Surrogate-model predictions for materials that may not exist

ML-DFT-r2SCAN predicts that ScTa2Co3Rh2C2N5 (space group Cmmm) has a reflectance at the dip of 43 %. ML-DFT-r2SCAN gives Al3NpF7 (space group Cm) an effective mass of holes in the c direction of 3 mₑ. ML-r2SCAN+rVV10 predicts that YPt2(100) on top of WSe2(0001) has an interface dipole of -0.4 eV. ML-r2SCAN+rVV10 predicts that Sr-ended SrZrO3(010) with a NiAl(110) overlayer (remark: this method failed a lab check) has a work of adhesion (capped at twice the metal surface energy) of 1.1 J/m². ML-DFT-r2SCAN gives Al2NbO5 (space group Cccm) a cohesive energy of 6.5 eV atom⁻¹. ML-DFT-r2SCAN predicts that Y2Pt2Bi (space group P4/mbm) has a universal anisotropy index A^U of 0.3. ML-DFT-r2SCAN gives Sc2GaF (space group C2/m) a reflectivity at 633 nm of 49 %. ML-DFT-HSE06 predicts that Na3TlTh2Te6 (space group C2/m) has an estimated smallest direct band-gap energy E_g,dir of 1.8 eV. ML-DFT-r2SCAN gives ordered Sn0.25Si0.75O2 (space group P3221) a net magnetic moment μ of 0.00 μB per atom. ML-DFT-r2SCAN predicts that Li2Sn3O7 (space group P21/m) has a vibrational free energy F_vib at T = 200 K of 61 meV atom⁻¹. ML-r2SCAN with spin–orbit coupling gives Rb2TlTaO4 (space group Imm2) a conduction-band spin splitting Δ_c of 53 meV. ML-HSE06 with spin–orbit coupling gives In0.1875Al0.8125As/ZnS0.4375Te0.5625 on InP(001) an estimated bandgap of ZnS0.4375Te0.5625 of 1.9 eV. ML-DFT-r2SCAN predicts that AgSr2PS4 (space group Pmn21) has a mean longitudinal optical phonon energy of 26 meV. ML-DFT-r2SCAN gives CeNBr (space group P4/nmm) a m_e* (∥ ab) of 14 mₑ. ML-DFT-HSE06 gives LiGaW2O8 (space group C2/c) a below-gap reflectance of 0.12. ML-DFT-r2SCAN predicts that Sc12Ni6P (space group Im-3) has a volume-normalised absorption cross-section of a small spherical particle in water over 400–700 nm of 16 μm²/μm³. ML-DFT-r2SCAN gives Tl2PbI2Br2 (space group I4/mmm) a r2SCAN band gap before spin-orbit correction of 2.3 eV. ML-DFT-r2SCAN gives Mo2WSi4 (space group Imm2) a resistivity × MFP, worst axis of 36 ×10⁻¹⁶ Ω m². ML-DFT-r2SCAN gives Ce2Ir15Al2 (space group R-3m) a Poisson's ratio ν of 0.32. ML-r2SCAN+rVV10 shifted to the HSE06 gap gives K6OI2Cl2 (space group C2/m) a Δn (long-wavelength limit) of 0.012. ML-r2SCAN with spin–orbit coupling gives Rb3PaS4 (space group Cmmm) a spin-splitting parameter α of the conduction band of 0.000 eV Å. ML-r2SCAN+U shifted to the HSE06 gap gives K4Ni3F10 (space group I4/mmm) a direct absorption coefficient at 589 nm of 0 per μm. ML-DFT-r2SCAN gives YZr3P (space group Imma) a CIELAB lightness L* of 77. ML-DFT-r2SCAN predicts that PrMoO4Cl (space group P21/c) (remark: 4f levels left out) has an estimated smallest direct band-gap energy E_g,dir of 3.4 eV.